amorphous S₈₂Sb₄Se₁₄
functional: ML-r2SCAN with HSE06's shift
remark: a learned potential made the glass; this method failed a lab check
estimated Tauc gap: 2.11 eV

amorphous Ge₆In₅Se₈₉
functional: ML-r2SCAN with HSE06's shift
remark: a learned potential made the glass; this method failed a lab check
estimated Tauc gap: 1.45 eV

amorphous As₃₅Ga₂₂Sb₁₈Te₂₅
functional: ML-r2SCAN with HSE06's shift
remark: a learned potential made the glass; this method failed a lab check
estimated Tauc gap: 0.61 eV

amorphous Ta₀.₇Ba₀.₂Al₀.₁O₂.₁
functional: ML-r2SCAN with HSE06's shift
remark: a learned potential made the glass; this method failed a lab check
estimated Tauc gap: 4.84 eV

amorphous Zr₀.₅₅Ti₀.₃₁La₀.₀₈Si₀.₀₆O₁.₉₆
functional: ML-r2SCAN with HSE06's shift
remark: a learned potential made the glass; this method failed a lab check
estimated Tauc gap: 4.42 eV

amorphous As₈Se₅Te₁₆Zr₇₁
functional: ML-r2SCAN with HSE06's shift
remark: a learned potential made the glass; this method failed a lab check
estimated Tauc gap: 2.65 eV

amorphous Ge57B43 oxynitride with 25% N
functional: ML-r2SCAN with HSE06's shift
remark: a learned potential made the glass; this method failed a lab check
estimated Tauc gap: 4.25 eV

amorphous B₀.₆Y₀.₃Al₀.₁O₁.₅
functional: ML-r2SCAN with HSE06's shift
remark: a learned potential made the glass; this method failed a lab check
estimated Tauc gap: 6.63 eV

amorphous Zr57Li31Al12 oxide
functional: ML-r2SCAN with HSE06's shift
remark: a learned potential made the glass; this method failed a lab check
estimated Tauc gap: 5.30 eV

amorphous Hf₀.₅₁Ti₀.₁₉La₀.₁₈Ba₀.₁₂O₁.₇₉
functional: ML-r2SCAN with HSE06's shift
remark: a learned potential made the glass; this method failed a lab check
estimated Tauc gap: 4.59 eV

amorphous Ga₁₉Ge₂₀Se₆₁
functional: ML-r2SCAN with HSE06's shift
remark: a learned potential made the glass; this method failed a lab check
estimated Tauc gap: 1.55 eV

amorphous Se₀.₈Si₀.₂
functional: ML-r2SCAN with HSE06's shift
remark: a learned potential made the glass; this method failed a lab check
estimated Tauc gap: 1.80 eV